Calculated results with some random noise added

approximate HSE06 hybrid DFT run on zinc-blende ZnSe, zinc vacancy next to indium incorporated on the zinc sublattice finished: pair binding energy (isolated defects minus complex) for neutral defects = 2.36 eV
approximate HSE06 hybrid DFT run on HfZrO4 (Pc), Sr on Hf's site next to Y on Hf's site, an ordered alloy (remark: the host may rearrange around Sr_Hf–Y_Hf(+2); the host may rearrange around Sr_Hf(+2)) finished: pair binding energy (isolated defects minus complex) for (Sr_Hf-Y_Hf)•• from Sr_Hf•• + Y_Hf× = 0.21 eV
approximate HSE06 hybrid DFT run on m-hafnium dioxide, interstitial copper atom next to sulfur incorporated on the oxygen sublattice (remark: S_O–Cu_i(+7) may not be converged; the host may rearrange around S_O–Cu_i(+7); a level of S_O–Cu_i may be missing) finished: pair binding energy (isolated defects minus complex) for (S_O-Cuᵢ)••••••• from S_O•••• + Cuᵢ••• = -0.75 eV
approximate HSE06 hybrid DFT run on diamond cubic elemental silicon (Fd-3m), interstitial lithium atom next to gold on a lattice site finished: pair binding energy (isolated defects minus complex) for neutral defects = 1.09 eV
approximate HSE06 hybrid DFT run on zircon-type hafnium(IV) silicate, silicon-on-hafnium antisite defect next to phosphorus incorporated on the silicon sublattice finished: pair binding energy (isolated defects minus complex) for (P_Si-Si_Hf)× from P_Si• + Si_Hf′ = 0.65 eV
approximate HSE06 hybrid DFT run on wurtzite aluminium nitride (P6₃mc), magnesium incorporated on the aluminum sublattice next to beryllium incorporated on the aluminum sublattice finished: pair binding energy (isolated defects minus complex) for (Be_Al-Mg_Al)′′ from Be_Al′ + Mg_Al′ = -0.76 eV
approximate HSE06 hybrid DFT run on hexagonal La2O3 (P-3m1), F on O's site next to N on O's site finished: pair binding energy (isolated defects minus complex) for (F_O-N_O)′′ from F_O′ + N_O′ = -0.23 eV
approximate HSE06 hybrid DFT run on theta-aluminium oxide, oxygen vacancy next to an aluminum vacancy finished: pair binding energy (isolated defects minus complex) for (V_Al-V_O)•• from V_Al× + V_O•• = 1.47 eV
approximate HSE06 hybrid DFT run on diamond-cubic germanium (Fd-3m), single vacancy next to sulfur on a lattice site finished: pair binding energy (isolated defects minus complex) for (S_Ge-V_Ge)′ from S_Ge• + V_Ge′′ = 2.55 eV
approximate HSE06 hybrid DFT run on zinc-blende carborundum, carbon vacancy next to nitrogen incorporated on the carbon sublattice finished: pair binding energy (isolated defects minus complex) for (N_C-V_C)• from N_C• + V_C× = -0.13 eV
approximate HSE06 hybrid DFT run on wurtzite gallium mononitride, magnesium incorporated on the gallium sublattice next to arsenic incorporated on the nitrogen sublattice (remark: As_N–Mg_Ga(+3) has rearranged away from the named sites; As_N–Mg_Ga can rearrange into a lower defect) finished: pair binding energy (isolated defects minus complex) for (As_N-Mg_Ga)••• from As_N• + Mg_Ga× + 2 h⁺ = 1.94 eV
approximate HSE06 hybrid DFT run on β-trisilicon tetranitride, interstitial oxygen atom next to a silicon vacancy (remark: v_Si–O_i can rearrange into a lower defect; v_Si can rearrange into a lower defect) finished: pair binding energy (isolated defects minus complex) for Fermi level at the valence band maximum = 4.08 eV
approximate HSE06 hybrid DFT run on wurtzite BeO (P63mc), vacancy of O next to a vacancy of O finished: pair binding energy (isolated defects minus complex) for (V_O-V_O)• from V_O× + V_O• = 0.72 eV
approximate HSE06 hybrid DFT run on zinc-blende Si₀.₅Ge₀.₅, gallium incorporated on the silicon sublattice next to gallium incorporated on the silicon sublattice, chemically ordered alloy finished: pair binding energy (isolated defects minus complex) for neutral defects = 0.19 eV
approximate HSE06 hybrid DFT run on alpha-quartz silicon(IV) oxide, oxygen vacancy next to magnesium incorporated on the silicon sublattice finished: pair binding energy (isolated defects minus complex) for (Mg_Si-V_O)′′ from Mg_Si′′ + V_O× = 1.05 eV
approximate HSE06 hybrid DFT run on cubic Y2O3 (Ia-3), N on O's site next to a vacancy of Y finished: pair binding energy (isolated defects minus complex) for (N_O-V_Y)′′′ from N_O× + V_Y′′′ = 0.21 eV
approximate HSE06 hybrid DFT run on monoclinic gallia, germanium incorporated on the gallium sublattice next to calcium incorporated on the gallium sublattice finished: pair binding energy (isolated defects minus complex) for Fermi level in the middle of the gap = 0.36 eV
approximate HSE06 hybrid DFT run on rhombohedral lanthanum aluminum oxide, oxygen vacancy next to an aluminum vacancy (remark: the host may rearrange around v_Al–v_O(+1); the host may rearrange around v_Al(-1)) finished: pair binding energy (isolated defects minus complex) for (V_Al-V_O)• from V_Al′ + V_O•• = 1.94 eV